This document contains no calculations or measurements, only machine-learned estimates of what each named method would give. Some random noise has been added.

The surrogate hybrid DFT (HSE06) functional places the binding energy (positive if they attract) (between neutral defects) for the Mn-C pair (Mn_Ge–C_i) in α-germanium at 2.9 eV.
In this work, the complex binding energy for neutral defects (> 0 is attractive) for Li_Ga–O_i in cubic GaAs at the surrogate hybrid DFT (HSE06) level is 0.8 eV.
With surrogate r2SCAN+rVV10, the impurity-modified work of separation for Ag(001) bonded to TiC(001) with an amount of carbon equivalent to 0.89 ML in between (remark: this method has passed no lab check, and failed one on pairs that react) is 1.8 J/m².
Property: segregation energy (dopant energy at the best interface site minus that inside the semiconductor); system: the nitrogen-on-Ge substitution at the interface that Ge(100) forms with Yb3Ge5 (remark: an idealized interface); surrogate DFT (r2SCAN) value: about -1.88 eV.
The surrogate r2SCAN+rVV10 result for the film-substrate work of separation (including relaxation, with the impurity remaining on the surface where it is more stable) of CaF2(111) covered first with 8.9e14 nitrogen atoms per square centimetre and then with Ir(001) (remark: this method failed a lab check: a work of adhesion's change between two substrates) is about 0.47 J/m².
The surrogate hybrid DFT (HSE06) functional places the E_b for neutral defects (isolated defects minus complex) for the (V_Mo + P_Mo) complex in 2H-MoS2 (P63/mmc) at 0.64 eV.
If you need the interface segregation energy (lowest-energy interface site minus semiconductor bulk site) for the O_i defect sitting between the ZrIr3 film and the Si(111) surface (remark: an idealized interface), surrogate DFT (r2SCAN) gives about -0.4 eV.
For the Fe_i-Bi_La associate in hexagonal La2O3, the E_bind (neutral defects, positive means attraction) at the surrogate hybrid DFT (HSE06) level of theory is 2.0 eV.
Density functional theory with surrogate hybrid DFT (HSE06) puts the E$_{b}$ (positive means attraction) for neutral pair from neutral constituents for the selenium–nitrogen complex ($\mathrm{Se_{O}}$–$\mathrm{N_{O}}$) in cubic Y$_{2}$O$_{3}$ at 0.6 eV.
Within surrogate DFT (r2SCAN), the interfacial segregation energy (energy at the preferred interface site, taking the semiconductor interior as zero) for a-Dy0.6Hf0.4O1.7 on SiGe3(001) with interstitial palladium at the interface (remark: an idealized interface; a learned potential made the glass) comes to -1.5 eV.
Density functional theory with surrogate r2SCAN+rVV10 puts the work of separation after relaxation for Au(111) in contact with baddeleyite-type ZrO2(001) across an interface containing 1.10 ML of manganese (remark: this method failed a lab check: a work of adhesion's change between two substrates) at about 2.3 J/m².
For the work of separation (relaxed, with the impurity staying on whichever surface gives the lower energy) for the Pd(111)-on-MoO2(100) interface carrying nitrogen at 1/3 monolayer coverage (remark: not checked against measurements), the surrogate DFT (r2SCAN) value is 1.00 J/m².
The relaxed adhesion energy (work per area to split the interface, minimized over which surface keeps the impurity) that surrogate r2SCAN+rVV10 assigns to the Rh(111)-on-SrHfO3(001) interface carrying 7.4e14 fluorine atoms per square centimetre (remark: this method failed a lab check: a work of adhesion's change between two substrates) is about 2.7 J/m².
[surrogate hybrid DFT (HSE06)] The binding energy (positive if they attract) (between neutral defects) for a strontium–hafnium defect pair (Sr$_{Ge}$–Hf$_{i}$) in Ge is 2.2 eV.
This section concerns Co(0001)/Pt-terminated PtCoO2(0001) with 6.3 atoms of hydrogen per square nanometre between film and substrate (remark: not checked against measurements), whose film-substrate work of separation (including relaxation, with the impurity remaining on the surface where it is more stable) in surrogate DFT (r2SCAN) is about 3.9 J/m².
System: Si on Ge's site next to Ti on Ge's site in diamond-cubic Ge (Fd-3m); functional: surrogate hybrid DFT (HSE06); binding energy (positive if they attract) (between neutral defects): 0.26 eV.
Using surrogate hybrid DFT (HSE06), we find that the Eb for neutral pair from neutral constituents (> 0 is attractive) for Sr on Zn's site next to interstitial S in zinc-blende ZnS (F-43m) is about 0.9 eV.
